Neural-network predictions for real and hypothetical materials:

## potassium indium iodide KIn2I3 (No. 139)
ML-DFT (r2SCAN) results
electronic contribution to the dielectric constant from r2SCAN: 5.39

## Al0.625Ga0.375As/GaAs0.4375P0.5625 interface, strained to GaAs (001)
ML-HSE06 + spin-orbit coupling results
remark: this method failed a lab check
E_v(first layer) - E_v(second layer): -0.20 eV

## In20Se75S5 glass (at.%)
ML-r2SCAN with HSE06's shift results
remark: a learned potential made the glass; this method failed a lab check
predicted optical band gap E_g from the Tauc plot: 1.28 eV

## single-layer BiOCl/Mg(0001)
ML-r2SCAN+rVV10 results
work of adhesion W_adh for rigid separation: 0.33 J/m2

## Ca8Mn15SiBP15 (No. 1)
ML-hybrid DFT (HSE06) results
predicted band gap: 0.87 eV

## Si0.03125Ge0.96875/GaSb interface, strained to GaAs (001)
ML-HSE06 + spin-orbit coupling results
remark: this method failed a lab check
E_c(second layer) - E_c(first layer): 0.12 eV

## GeAsSe (No. 12), H interstitial, in the growth environment that most promotes this defect
ML-r2SCAN+rVV10 with HSE06 band edges results
remark: further charges may be stable
ΔH_f (E_F = E_VBM + E_g/2): 1.40 eV

## Ge46P7Se39S8 glass (at.%)
ML-r2SCAN with HSE06's shift results
remark: a learned potential made the glass; this method failed a lab check
predicted optical band gap E_g from the Tauc plot: 0.83 eV

## Al0.75Ga0.25N/ZnO interface, strained to ZnO (10−10)
ML-HSE06 + spin-orbit coupling results
remark: this method failed a lab check
E_v(first layer) - E_v(second layer): -0.36 eV

## C10H8Zn3I3As2S (P-1)
ML-r2SCAN+rVV10 results
m_h*: 3.02 m_0

## amorphous Fe31Co42Ta27
ML-DFT (r2SCAN) results
remark: a learned potential made the glass; the modulus is about 15% above a fully relaxed glass's
modulus of elasticity in tension: 163 GPa

## Al7Zn5AgSe4S12 (No. 1)
ML-r2SCANh results
remark: without LO-TO splitting
top zone-centre optical mode: 471 cm⁻¹

## Pr2O2S(01-11)/Cu2S(102) stack
ML-r2SCAN+rVV10 with HSE06 band edges results
remark: 4f levels left out
E_v(film) - E_v(substrate): -1.13 eV

## lanthanum vanadium cobalt nitride LaV2CoN (No. 123)
ML-DFT (r2SCAN) results
enthalpy of formation: -0.48 eV per atom

## Co2Mo3P3Pd12Pt8 (No. 164)
ML-DFT (r2SCAN) results
predicted band gap: 0.00 eV

## Al2Te2S (Imm2)
ML-r2SCAN+rVV10 results
electron effective mass: 0.39 m_0

## cadmium tin lead iodide CdSnPbI6 (No. 38)
ML-r2SCAN+rVV10 results
enthalpy of formation: -0.64 eV per atom

## TlAsS2 (No. 9), substitutional Al on the As site
ML-hybrid DFT (HSE06) results
remark: further charges may be stable
(-1/0) acceptor level above the valence band: 1.49 eV

## cesium sodium lithium antimonide CsNaLiSb (No. 25)
ML-r2SCAN+rVV10 results
static relative permittivity: 11.3

## Li3VSeS3 (R3m)
ML-r2SCAN+rVV10 results
predicted band gap: 1.86 eV

## NaCaBO3(100) surface (No. 14), from the bulk band edges
ML-hybrid DFT (HSE06) results
ionization energy: 6.49 eV

## ordered Mg0.2Zn0.8Se (No. 160), migration of the Zn vacancy, ion charge: 2, path: the easiest
ML-HSE06 on a learned potential's paths results
migration energy: 1.12 eV

## Sr0.5Ca0.5HfO3/CaZrO3 interface, strained to La0.5Bi0.5Ga0.25Sc0.75O3 (001)
an ML model of a dielectric-dependent hybrid + spin-orbit coupling results
remark: this method failed a lab check
E_c(second layer) - E_c(first layer): -0.30 eV

## Fm-3m Cu(111) on R-3c CaCO3(10-14)
ML-r2SCAN+rVV10 results
remark: this method failed a lab check
work of separation (WoS): 0.59 J/m2